Estimates for ideal, clean interfaces

estimated r²SCAN+rVV10 gives a cubic LaNi2(100)/cubic GeTe(100) stack (remark: this method failed a lab check: work of separation) a work of separation of 2.19 J m-2.
estimated r²SCAN+rVV10 predicts that a cubic LiZn(100)/fcc Cu(111) stack has a work of separation of 2.36 J m-2.
estimated r²SCAN+rVV10 predicts that an α-V2C(010)/B2 TiRe(111) stack has a work of separation of 5.86 J m-2.
estimated r²SCAN+rVV10 predicts that a CsCl-type NdZn(100)/tetragonal TiGa3(001) stack has a work of separation of 2.97 J m-2.
estimated r²SCAN+rVV10 gives a pyrochlore Bi2Ru2O7(100)/orthorhombic Ca3VN3(100) stack (remark: this method failed a lab check: work of separation) a work of separation of 2.05 J m-2.
estimated r²SCAN+rVV10 predicts that a cubic NbO(100)/tetragonal TaO2(110) stack has a work of separation of 2.52 J m-2.
estimated r²SCAN+rVV10 gives an antifluorite Rh2P(111)/orthorhombic BaZnOS(001) stack (remark: this method failed a lab check: work of separation) a work of separation of 0.82 J m-2.
estimated r²SCAN+rVV10 gives an orthorhombic ScSi(001)/cubic Na2Se(111) stack (remark: this method failed a lab check: work of separation) a work of separation of 0.42 J m-2.
estimated r²SCAN+rVV10 gives Fm-3m Cs2TeCl6(110) on Fm-3m CaF2(110) a work of separation of 0.2 J m-2.
estimated r²SCAN+rVV10 predicts that a C49 ZrSi2(010)/hexagonal WN(10-12) stack has a work of separation of 4.59 J m-2.
estimated r²SCAN+rVV10 predicts that a hexagonal Sc5Ge3(0001)/rhombohedral Al2O3(0001) stack (remark: this method failed a lab check: work of separation) has a work of separation of 2.4 J m-2.
estimated r²SCAN+rVV10 gives a hexagonal Ti3Se4(10-10)/hexagonal NbAu2(10-11) stack a work of separation of 1.86 J m-2.
estimated r²SCAN+rVV10 gives a zircon-type CaCrO4(100)/hexagonal CaAgAs(0001) stack a work of separation of 1.05 J m-2.
estimated r²SCAN+rVV10 gives a β′-NbRu(101)/pyrochlore La2Zr2O7(110) stack (remark: this method failed a lab check: work of separation) a work of separation of 1.35 J m-2.
estimated r²SCAN+rVV10 gives a cubic SrMg(111)/orthorhombic BaAg2(011) stack a work of separation of 1.08 J m-2.
estimated r²SCAN+rVV10 predicts that a PbFCl-type LaSF(101)/tetragonal BaZrN2(001) stack has a work of separation of 0.75 J m-2.
estimated r²SCAN+rVV10 gives an orthorhombic Zn2SnO4(101) [spinel (111)]/SiC(111)B (F-43m) stack a work of separation of 2.78 J m-2.
estimated r²SCAN+rVV10 gives a cubic HoTe(100)/cubic InP(110) stack (remark: this method failed a lab check: work of separation) a work of separation of 0.86 J m-2.
estimated r²SCAN+rVV10 predicts that a bcc Na(100)/rock-salt LiF(100) stack (remark: this method failed a lab check: work of separation) has a work of separation of 0.24 J m-2.
estimated r²SCAN+rVV10 predicts that an orthorhombic ZrGe2(001)/orthorhombic RuB2(100) stack has a work of separation of 2.61 J m-2.
estimated r²SCAN+rVV10 predicts that a trigonal Sb2Te(0001)/CsCl-type HoHg(100) stack has a work of separation of 2.31 J m-2.
estimated r²SCAN+rVV10 gives Ccce AuSn4(001) on Cmcm CsCuO(110) (remark: this method failed a lab check: work of separation) a work of separation of 0.41 J m-2.
estimated r²SCAN+rVV10 predicts that a fcc Ag(111)/trigonal MgBe2N2(0001) stack (remark: this method failed a lab check: work of separation) has a work of separation of 1.09 J m-2.
estimated r²SCAN+rVV10 gives a rock-salt InTe(100)/cubic PbTiO3(100) stack (remark: this method failed a lab check: work of separation) a work of separation of 0.56 J m-2.
estimated r²SCAN+rVV10 gives a foordite SnNb2O6(100)/tetragonal Sr4P2O(101) stack a work of separation of 1.24 J m-2.
estimated r²SCAN+rVV10 predicts that a bcc W(110)/orthorhombic VB(001) stack has a work of separation of 5.62 J m-2.
estimated r²SCAN+rVV10 gives a cubic Ir(100)/cubic ScPd3(100) stack a work of separation of 5.67 J m-2.
estimated r²SCAN+rVV10 gives a cubic SrTl(110)/bcc Ta(110) stack a work of separation of 2.19 J m-2.
estimated r²SCAN+rVV10 gives a hexagonal ZrB2(10-11)/trigonal MgO2H2(0001) stack (remark: this method failed a lab check: work of separation) a work of separation of 0.68 J m-2.
estimated r²SCAN+rVV10 gives a hcp Tl(10-11)/fcc Pd(100) stack a work of separation of 2.78 J m-2.
estimated r²SCAN+rVV10 predicts that a L21 Co2MnAl(111)/α-Pt2Si(112) stack has a work of separation of 3.9 J m-2.
estimated r²SCAN+rVV10 predicts that a CrB-type NiB(110)/tetragonal MoSi2(101) stack has a work of separation of 3.34 J m-2.